Key facts about Ti0.88In0.12
• ML-estimated Young's modulus: 123 GPa
Key facts about I0.3Bi0.7
• ML-estimated Young's modulus: 19.4 GPa
Key facts about Nb0.5Co2.5
• ML-estimated Young's modulus: 236 GPa
Key facts about YCl2 (yttrium dichloride)
• ML-estimated Young's modulus: 40.9 GPa